Values estimated by a neural network for materials that may not exist (not first-principles results).

Pr₄CrNiPt₂O₁₂ (Pc) was studied in ML-r2SCAN+U (remark: 4f levels left out), where its estimated direct-gap volume deformation potential aV equals -0.86 eV. K₃LaBr₆ (P2₁/c) was studied in ML-r2SCAN+rVV10, where its estimated direct-gap volume deformation potential aV equals -0.50 eV. Within ML-r2SCAN+rVV10, KTl₂BSe₃ (P2₁/m) is found to have an estimated direct-gap volume deformation potential aV of 2.55 eV. In2SnGeSe2S4 (Cmcm) was studied in ML-r2SCAN, where its estimated direct-gap volume deformation potential aV equals 1.75 eV. Pr3BiSb4O16 (P-1) was studied in ML-r2SCAN (remark: 4f levels left out), where its estimated direct-gap volume deformation potential aV equals -4.37 eV. Within ML-r2SCAN+U, SnSc₂O₄ (P3m1) is found to have an estimated direct-gap volume deformation potential aV of 3.01 eV. Bi₂MnGaN₆ (P1) was studied in ML-r2SCAN+U, where its estimated direct-gap volume deformation potential aV equals 0.44 eV. ordered Ba₀.₂Ca₀.₈Te (C2/m) was studied in ML-r2SCAN+rVV10, where its estimated direct-gap volume deformation potential aV equals 2.21 eV. CaHfS₃ (Pnma) was studied in ML-r2SCAN, where its estimated direct-gap volume deformation potential aV equals 1.72 eV. La2ZnF8 (C2/m) was studied in ML-r2SCAN+U, where its estimated direct-gap volume deformation potential aV equals -2.05 eV. SrYMgAl3O8 (C2) was studied in ML-r2SCAN, where its estimated direct-gap volume deformation potential aV equals -4.97 eV. Within ML-r2SCAN+U+rVV10, TiVSiO5 (C2/c) is found to have an estimated direct-gap volume deformation potential aV of 1.64 eV. Within ML-r2SCAN, Zn(AsF₆)F (Imma) is found to have an estimated direct-gap volume deformation potential aV of 1.15 eV. Within ML-r2SCAN, SnBeSe₂ (Cm) is found to have an estimated direct-gap volume deformation potential aV of 2.75 eV. Within ML-r2SCAN, CrErS3 (P21/m) (remark: 4f levels left out) is found to have an estimated direct-gap volume deformation potential aV of 1.76 eV.